Formula	Symmetry	Method	Result
InLa2NSr	P4/mmm	ML-r2SCAN	ω_p 1.70 eV
As2LaPdTi	P4/nmm	ML-r2SCAN	ω_p 2.69 eV
Co8IrS8	Fm-3m	ML-r2SCAN	ω_p 2.06 eV
Ge3Ir6Nb5NiSiY	I4mm	ML-r2SCAN	ω_p 2.47 eV
Ir4La2Si3Tl	P-4m2	ML-r2SCAN	ω_p 3.55 eV
AuIrLa2Pd	P4/nmm	ML-r2SCAN	ω_p 3.27 eV
Mg2Zr2Sc2PdSe	P4mm	ML-r2SCAN	ω_p 2.83 eV
Pt3RhSr2Zn4	P-4m2	ML-r2SCAN	ħω_p (r²SCAN) 3.73 eV
Bi2Cd	I4/mmm	ML-r²SCAN+rVV10	ω_p 7.54 eV
Ca8Cu4Ir2Sc	I-4m2	ML-r2SCAN	ω_p 2.36 eV
In2Lu12NiRu3	Immm	ML-r2SCAN	ω_p 1.83 eV
Se4Te3	I-43d	ML-r²SCAN+rVV10	ω_p 4.49 eV
Co13La6Sb	I4/mcm	ML-r2SCAN	ω_p 1.72 eV
Al16Ba3Sr3	P21/m	ML-r2SCAN	ω_p 2.53 eV
Mo7Ni2Pd5ReW	P4/mmm	ML-r2SCAN	ω_p 4.62 eV
CaGe2Rh3	Imma	ML-r2SCAN	ω_p 4.12 eV
AuIr4P5	I4/mmm	ML-r2SCAN	ω_p 3.80 eV
As4O3Zr9	P63/mmc	ML-r2SCAN	ω_p 2.18 eV
HfSiV	P-62m	ML-r2SCAN	ω_p 2.03 eV
YMg4Ni6Pd4	P1	ML-r2SCAN	ω_p 3.05 eV
SiAl7	P4/mmm	ML-r2SCAN	ħω_p (r²SCAN) 9.89 eV
Co25Ti4	I-43m	ML-r2SCAN	ω_p 2.88 eV
Ca3Ta13MnB8N6	R-3m	ML-r2SCAN	ω_p 2.61 eV
Hf2IrMo	Cm	ML-r2SCAN	ω_p 4.34 eV